# Surrogate-model predictions for known or invented materials (not simulated directly)

[ML-r2SCAN+rVV10] La4As2PSe (space group P2/m): intraband plasma frequency = 3.41 eV
[ML-DFT (r2SCAN)] Ir5Zn2GeB2 (space group P4/mbm): intraband plasma frequency = 3.76 eV
[ML-DFT (r2SCAN)] YTiSb (space group I4/mmm): intraband plasma frequency = 2.18 eV
[ML-r2SCAN+rVV10] Sc15Zn4Sb (space group P4/mmm): intraband plasma frequency = 1.94 eV
[ML-DFT (r2SCAN)] BaMg3N4 (space group P63/mmc): intraband plasma frequency = 2.21 eV
[ML-r2SCAN+rVV10] Ac6Ir2Se3S (space group P63mc): intraband plasma frequency = 1.61 eV
[ML-DFT (r2SCAN)] Mo2AsP (space group Imm2): intraband plasma frequency = 4.00 eV
[ML-DFT (r2SCAN)] CrSi (space group P213): intraband plasma frequency = 2.02 eV
[ML-DFT (r2SCAN)] Th2Al7 (space group Pbam): intraband plasma frequency = 3.36 eV
[ML-DFT (r2SCAN)] Ca6AlFe5Ge10 (space group Cmmm): intraband plasma frequency = 2.04 eV
[ML-DFT (r2SCAN)] Mn3SnC (space group Pm-3m): intraband plasma frequency = 2.77 eV
[ML-DFT (r2SCAN)] Ca7Ag (space group I4/mmm): intraband plasma frequency = 3.55 eV
[ML-DFT (r2SCAN)] La2Co2GeC (space group Immm): intraband plasma frequency = 2.15 eV
[ML-r2SCAN+U] Sr4IrNb3O12 (space group Im-3m): intraband plasma frequency = 2.69 eV
[ML-DFT (r2SCAN)] Na2SnSb (space group C2/m): intraband plasma frequency = 1.78 eV
[ML-DFT (r2SCAN)] ScTiPt2 (space group P4/mmm): intraband plasma frequency = 4.90 eV
[ML-DFT (r2SCAN)] PdScIn2 (space group C2/m): intraband plasma frequency = 3.70 eV
[ML-r2SCAN+rVV10, from the Fermi surface] LiNi6SbW2Au (space group Amm2): average plasma frequency = 3.12 eV
[ML-r2SCAN+rVV10] Ba2Ni2Rh (space group R-3m): intraband plasma frequency = 2.83 eV
[ML-DFT (r2SCAN)] La12Al2V6SnAu4 (space group P3m1): intraband plasma frequency = 1.40 eV
[ML-DFT (r2SCAN)] La2Ir3Pd2B4 (space group I4/m): intraband plasma frequency = 2.96 eV
[ML-DFT (r2SCAN)] Sr2In2Sb2Ir3Ru (space group I4/mmm): intraband plasma frequency = 3.46 eV
[ML-DFT (r2SCAN)] SrCuSb2 (space group Cmcm): intraband plasma frequency = 5.22 eV
[ML-DFT (r2SCAN)] Y2Pd3Al5 (space group Cmc21): intraband plasma frequency = 3.36 eV